# Predictions of a model fitted to DFT for materials that may not exist (not calculations)

formula, space group, theory, frequency of the strongest IR mode [cm^-1]
Ba7SrIn4F28, P21/c, ML-r2SCAN, 333
Ho₃SbO₇, "C222₁, orthorhombic", ML-r2SCAN, 312
Ca₂HgSI₂, "Cmc2₁, orthorhombic", ML-r2SCAN+rVV10 and r2SCAN, 232
CdSe, "R3m, rhombohedral", ML-r2SCAN, 160
TiNb(PaO₄)₃, "R3c, rhombohedral", ML-r2SCAN, 364
Sr₂HgAs₂, "Ibam, orthorhombic", ML-r2SCAN+rVV10 and r2SCAN, 130
Cs₂Ag₂HfTe₄, "P1, triclinic", ML-r2SCAN+rVV10 and r2SCAN, 183
ScBiSe₃, "R3m, rhombohedral", ML-r2SCAN+rVV10 and r2SCAN, 171
SrZnOS, "P6₃mc, hexagonal", ML-r2SCAN, 331
Rb2HgCl4, I4/mmm, ML-r2SCAN+rVV10 and r2SCAN, 215
Rb₃BaHo₃Te₇S₃, "P2₁, monoclinic", ML-r2SCAN+rVV10 and r2SCAN, 239
K4Pd(PO4)2, C2/m, ML-r2SCAN and HSE06, 1027
Fr₂SiF₆, "Fm3̄m, cubic", ML-r2SCAN, 714
MgSO4·4H2O, P1, ML-r2SCAN, 3554
Cu2S, Pn-3m, ML-r2SCAN, 362
Rb2NbF6, P-3m1, ML-r2SCAN and HSE06, 498
Cs₂ReBr₆, "Fm3̄m, cubic", ML-r2SCAN+rVV10 and HSE06, 218
Ag3MoO4F, P-43m, ML-r2SCAN, 825
Li₃LaAs₂, "P3̄m1, trigonal", ML-r2SCAN+rVV10 and r2SCAN, 252
Mg4EuO(BO3)3, P-4, ML-r2SCAN and HSE06, 1338
K₂VO₂(PO₄), "P2₁/c, monoclinic", ML-r2SCAN+U and HSE06, 972
Sr₄V₂O₉, "P2₁, monoclinic", ML-r2SCAN, 807
ZnS₂O₆·6H₂O, "P1̄, triclinic", ML-r2SCAN+rVV10 and r2SCAN, 3554
Ba₂As₆O₁₁, "P1, triclinic", ML-r2SCAN, 582
Na₃CrO₄F, "P4̄3m, cubic", ML-r2SCAN, 911
KVO₂, "P4̄3m, cubic", ML-r2SCAN, 620
LaRhSe₃, "Pnma, orthorhombic", ML-r2SCAN+rVV10 and r2SCAN, 183
YCu3O2(SeO3)2F, Pmmn, ML-r2SCAN and HSE06, 652
Ca₆Ta₂VAs₃O₂₁, "Cm, monoclinic", ML-r2SCAN, 567
Pb₂PuO₅, "C2/m, monoclinic", ML-r2SCAN+U+rVV10 and HSE06, 452
SnICl, "Pnma, orthorhombic", ML-r2SCAN+rVV10 and r2SCAN, 59
Na₂SrBr₄, "P31m, trigonal", ML-r2SCAN+rVV10 and r2SCAN, 148